Neural-network predictions for known or invented materials (not simulated directly)

[ML-r2SCAN with HSE06 band edges] K2Na2Sb2F10·3H2O in Cmcm, interstitial K, in the growth that favours it most (remark: further charges may be stable): formation energy with the Fermi level at midgap = 1.58 eV
[ML-r2SCAN+rVV10 with HSE06 band edges] Ba5Al2S8 in #64, titanium dopant on a barium site (TiBa), under the most favorable growth conditions for the defect (remark: further charges may be stable): formation energy with the Fermi level at midgap = 1.50 eV
[ML-r2SCAN+rVV10 with HSE06 band edges] Ba3SnS5 in I4/mcm, Ba vacancy, in the growth that favours it most (remark: further charges may be stable): formation energy with the Fermi level at midgap = 0.63 eV
[ML-r2SCAN with HSE06 band edges] Zr3GeO8 in #121, antimony dopant on a germanium site (SbGe), under the most favorable growth conditions for the defect (remark: further charges may be stable): formation energy with the Fermi level at midgap = 0.61 eV
[ML-r2SCAN with HSE06 band edges] BaBe2N2 in #140, beryllium monovacancy (VBe), under the most favorable growth conditions for the defect (remark: further charges may be stable): formation energy with the Fermi level at midgap = 3.24 eV
[ML-r2SCAN with HSE06 band edges] Zn2Si2SbP3 in #5, antimony monovacancy (VSb), under the most favorable growth conditions for the defect (remark: further charges may be stable): formation energy with the Fermi level at midgap = 2.32 eV
[ML-r2SCAN with HSE06 band edges] C2NOF in #150, bromine dopant on an oxygen site (BrO), under the most favorable growth conditions for the defect (remark: further charges may be stable): formation energy with the Fermi level at midgap = 2.66 eV
[ML-r2SCAN with HSE06 band edges] GaAs in #186, molybdenum dopant on a gallium site (MoGa), under the most favorable growth conditions for the defect (remark: further charges may be stable): formation energy with the Fermi level at midgap = 2.42 eV